All values below are estimates from a machine-learned model of what the named method would give, not calculations or measurements. Some random noise has been added.

For the complex formed when an extra Nb atom between lattice sites joins the dopant-decorated vacancy S4V in diamond cubic Si, the trapping energy (energy released when the neutral cluster binds one more neutral interstitial) expected from surrogate HSE06 is 1.1 eV.
Turning to the vacancy-centred C2S2V cluster in Ge (germanium), the surrogate HSE06 vacancy-dopant cluster binding energy (amount by which the neutral cluster lies below all its isolated neutral parts) amounts to 4.9 eV.
The E_b (> 0 is attractive) for neutral defects obtained with surrogate HSE06 for an interstitial Sc atom next to substitutional La on the Si site (Sc_i–La_Si) in zinc-blende Si0.5Ge0.5 (atomically ordered alloy) is 2.9 eV.
For the neutral-interstitial binding energy for interstitial B held at a single AsV defect in diamond cubic Si (Fd-3m), the surrogate HSE06 value is about 6.8 eV.
We report the surrogate HSE06 binding energy (positive if they attract) (between neutral defects) for a substitutional Au impurity at the Ge site adjacent to a substitutional Au impurity at the Ge site (Au_Ge–Au_Ge) in zinc-blende Si0.5Ge0.5 (F-43m, an ordered alloy) as about 0.46 eV.
The surrogate HSE06 value of the binding energy E_b (neutral defects, positive if bound) for vanadium in an interstitial position complexed with a Cd-for-Si substitution in zinc blende SiGe (ordered alloy structure) is about 1.7 eV.
For Mg on Ge's site next to interstitial Na in zinc-blende SiGe (F-43m, an ordered alloy), surrogate HSE06 gives the binding energy (energy cost of separating the pair) for neutral defects as 1.9 eV.
Method: surrogate HSE06; property: trapping energy (energy released when the neutral cluster binds one more neutral interstitial); structure: Si containing the Pd interstitial attached to a dopant-vacancy complex of composition CV; value: about 4.59 eV.
We consider Au on Ge's site next to In on Ge's site in zinc-blende SiGe (F-43m, an ordered alloy), for which the surrogate HSE06 E$_b$ (positive if bound) for neutral defects is 0.4 eV.
Using surrogate HSE06, we find that the binding energy E$_b$ (neutral defects, energy cost of separating the pair) for a Fe interstitial complexed with a Li interstitial (Fe$_{i}$–Li$_{i}$) in Ge is 0.73 eV.
The value we adopt for the surrogate HSE06 sequential binding energy (energy with which the preformed neutral cluster holds one further neutral interstitial) of the defect in Si made by adding Pt at an interstitial site to the C2V cluster is 4.1 eV.
[surrogate HSE06] The total binding energy (energy released on assembling the neutral cluster from isolated neutral defects) for a vacancy whose nearest neighbours include two Sn and one Ge in diamond cubic Si (Fd-3m) is about 2.3 eV.
Note on the Br–Fe complex (Br$_\text{Si}$–Fe$_\text{Si}$) in zinc blende SiGe (chemically ordered alloy): binding energy (positive if they attract) (between neutral defects) with surrogate HSE06 is about 1.77 eV.
For a system consisting of a sulfur dopant on a germanium site complexed with a fluorine dopant on a silicon site in zinc-blende SiGe (an ordered alloy), the surrogate HSE06 binding energy (neutral pair from neutral constituents, energy cost of separating the pair) is about 2.1 eV.
This section concerns one B atom in an interstitial position attached to a single S4V defect in diamond-cubic germanium (Fd-3m), whose trapping energy (energy released when the neutral cluster binds one more neutral interstitial) in surrogate HSE06 is 4.0 eV.
The surrogate HSE06 number for the pair binding energy (energy released on pairing) for neutral pair from neutral constituents of interstitial F next to interstitial Nb in diamond cubic Si (Fd-3m) is 1.1 eV.
What does surrogate HSE06 give for the binding energy (positive if they attract) (between neutral defects) of an interstitial Mo atom adjacent to an interstitial S atom in Si-I? about 0.6 eV.
In this work, the pairing energy (neutral defects, positive = bound) for Se on Ge's site next to interstitial Au in zinc-blende SiGe (F-43m, an ordered alloy) at the surrogate HSE06 level is about 1.8 eV.
